Surrogate-model predictions

ML-r²SCAN+rVV10 gives P-3m1 Ag2F(10-10) on Fm-3m Au(111) a W<sub>sep</sub> of 1.4 J m-2.

ML-r²SCAN+rVV10 predicts that Im-3m K(110) on R-3c TeO3(01-12) (remark: this method failed a lab check: work of separation) has a W<sub>sep</sub> of 2.9 J m-2.

ML-r²SCAN+rVV10 predicts that MgBr<sub>2</sub>(0001) on top of MgSe<sub>2</sub>(110) has a W<sub>sep</sub> of 0.2 J m-2.

ML-r²SCAN+rVV10 gives LaTe(100) on top of Yb(100) a W<sub>sep</sub> of 1.1 J m-2.

ML-r²SCAN+rVV10 predicts that C2/m Ni3Sn4(100) on Fm-3m LuN(100) (remark: this method failed a lab check: work of separation) has a W<sub>sep</sub> of 1.9 J m-2.

ML-r²SCAN+rVV10 gives Co2Si-structured Ni<sub>2</sub>Si(101) covered by CoAl(110) (remark: this method has passed no lab check, and failed one on pairs that react) a W<sub>sep</sub> of 3.7 J m-2.

ML-r²SCAN+rVV10 predicts that Ti<sub>8</sub>C<sub>5</sub>(0001) on top of Nb(111) has a W<sub>sep</sub> of 4.4 J m-2.

ML-r²SCAN+rVV10 gives Pbca PdS2(001) on I41/amd TiO2(112) a W<sub>sep</sub> of 0.5 J m-2.